Machine-learning estimates (not calculations).

At the ML model of a dielectric-dependent hybrid with spin–orbit coupling level, the SrHfO3/PbZrO3 heterojunction, (001) orientation, at the in-plane lattice constant of SrSnO3 (remark: this method failed a lab check) shows a CBM of PbZrO3 relative to SrHfO3 of -1.69 eV.
At the ML-r2SCAN level, Ga2NiPr in Cmcm shows a bulk modulus B of 90 GPa.
According to ML-r2SCAN, Nb4Mn2Ta10C9 in Cmmm has a heat of formation of -0.62 eV per atom.
According to ML-r2SCAN+rVV10, bilayer FeAsS3 (remark: this method failed a lab check) has a separation work of 0.290 J/m^2.
At the ML model of a learned potential level, amorphous As16Ge23S61 shows a mass per unit volume of 2.75 g/cm³.
At the ML-r2SCAN+rVV10 level, amorphous Hf0.56Ba0.44Ox (remark: a learned potential made the glass) shows a formation energy of -3.53 eV per atom.
According to ML-r2SCAN+rVV10, SnZn2MgPN5 in P21 has an effective mass of holes of 1.65 m_e.
At the ML-r2SCAN level, MnHg2Ag2 in P-3m1 shows a heat of formation of 0.06 eV per atom.
At the ML-r2SCAN+rVV10 level, amorphous Si0.66B0.29Mg0.05Ox (remark: a learned potential made the glass) shows a modulus of elasticity in tension of 51.9 GPa.
At the ML-HSE06 with spin–orbit coupling level, the In0.375Ga0.625P0.125Sb0.875/In0.5Al0.5As0.625Sb0.375 heterojunction, (001) orientation, at the in-plane lattice constant of InP (remark: this method failed a lab check) shows a VBM of In0.375Ga0.625P0.125Sb0.875 relative to In0.5Al0.5As0.625Sb0.375 of 0.63 eV.
According to ML-r2SCAN+rVV10, ScMgKSe3 in P21/m has a me* of 0.97 m_e.
At the ML-r2SCAN+rVV10 level, Al3Sc (111) on top of SiO2 (111) (α-cristobalite type) (remark: this method failed a lab check) shows a work of interfacial separation per unit area of 0.79 J/m^2.
At the ML-r2SCAN+rVV10 level, amorphous Si53K39Cu8 oxide (remark: a learned potential made the glass) shows a modulus of elasticity in tension of 37.2 GPa.
According to ML-HSE06, Si on Ga's site in Ga2GeSe in I-42d (remark: further charges may be stable) has a (+/0) charge transition level above the VBM of 1.20 eV.
At the ML-r2SCAN+rVV10 with HSE06 band edges level, P42/mnm MoO2(100) on Pna21 ZnSiAs2(100) (remark: this method failed a lab check) shows an n-type barrier height of 1.42 eV.
At the ML-r2SCAN level, Al2O3 with a crystalline VLa metal gate, with 4.5 interfacial O atoms per nm² (remark: a learned potential made the glass) shows a W_sep (unrelaxed) of 2.81 J/m^2.
According to ML-r2SCAN, amorphous Si0.63Ge0.25Ca0.12Ox (remark: a learned potential made the glass) has a DC dielectric constant of 5.45.
According to ML-r2SCAN, Sn4Ti8ON3 in P-3m1 has a bulk modulus B of 144 GPa.
According to ML-r2SCAN+rVV10 with HSE06 band edges, an orthorhombic GdAlO3 (100)/antifluorite Li2O (111) junction (remark: 4f levels left out) has a VBM of GdAlO3 relative to Li2O of -1.44 eV.
According to ML-r2SCAN, Au8Ti19Pd4Os in Cmmm has a bulk modulus B of 155 GPa.
According to ML-HSE06 with spin–orbit coupling, the InxGa1−xSb (x = 0.0625)/InxAl1−xAs (x = 0.75) heterojunction, (001) orientation, at the in-plane lattice constant of InAs (remark: this method failed a lab check) has a CBM of In0.75Al0.25As relative to In0.0625Ga0.9375Sb of -0.55 eV.
According to ML-r2SCAN, the (001) surface of CsKCa6Ge2As2 in P2/m has a surface formation energy of 0.14 J/m^2.
At the ML-r2SCAN+rVV10 level, La4BaS5 in P222 (remark: without LO-TO splitting) shows a highest-frequency Γ mode without LO–TO splitting of 271 cm-1.
At the ML-r2SCAN+rVV10 with HSE06 band edges level, P6222 NbGe2(0001) on F-43m GaP(110) (remark: this method failed a lab check) shows an n-type barrier height of 1.27 eV.
According to ML-r2SCAN+rVV10 with HSE06 band edges, substitutional Li on the Zn site (LiZn) in defect chalcopyrite Al2ZnTe4 (remark: further charges may be stable) has a (0/-) charge transition level above the VBM of 0.16 eV.
According to ML-r2SCAN with hybrid band edges, Sm0.9Ti0.1O1.55 on a 4H-SiC substrate (remark: a learned potential made the glass; this method failed a lab check; 4f levels left out) has a CBM of Sm0.9Ti0.1O1.55 relative to 4H-SiC of -0.09 eV.
According to ML-r2SCAN, a (107)-oriented surface of ZnPt2Ni in I4/mmm has a surface formation energy of 1.85 J/m^2.
At the ML-r2SCAN+rVV10 with HSE06 band edges level, C2/m MgV2O6(001) on Pnma YF3(010) shows a VBM of MgV2O6 relative to YF3 of 2.76 eV.
At the ML-r2SCAN+rVV10 with HSE06 band edges level, the Re (10-10)/monolayer PtSe2 contact (remark: this method failed a lab check) shows an n-type barrier height of 1.52 eV.
At the ML model of a dielectric-dependent hybrid with spin–orbit coupling level, the KTaxNb1−xO3 (x = 0.5)/PbZrO3 heterojunction, (001) orientation, at the in-plane lattice constant of YLuO3 (remark: this method failed a lab check) shows a CBM of PbZrO3 relative to KTa0.5Nb0.5O3 of 0.89 eV.
According to ML-r2SCAN+rVV10, CuYSrTeSe2 in Cmcm has a predicted E_gap of 0.96 eV.
At the ML-r2SCAN level, Ca8Zn16Ga2Cu3Ge6Ru in Pm shows a shear modulus G of 39.4 GPa.